Estimated by a model fitted to DFT

Task: estimate the ML-estimated HSE06 result for the Be_Zr-Ga_Hf complex in HfZrO4 (Pc) (an ordered alloy).
Answer: energy lowering upon pairing, Be_Zr(-2) + Ga_Hf(-1) → Be_Zr–Ga_Hf(-3) 0.05 eV

Q: What does ML-HSE06 give for the Ga_Be-S_O complex in wurtzite BeO?
A: The binding energy (positive if they attract) (Fermi level at the valence band's top) is -1.24 eV.

Task: estimate the estimated HSE06 result for Pt on the C site paired with Si substituting for C in C (Fd-3m).
Answer: pair binding energy at total charge +2 0.16 eV

Q: What does ML-predicted HSE06 give for the N_Ge substitutional defect as a nearest neighbour of Zn at a site normally held by Ge in diamond-cubic Ge (Fd-3m)?
A: The binding energy associated with N_Ge(+1) + Zn_Ge(-2) → N_Ge–Zn_Ge(-1) is 1.41 eV.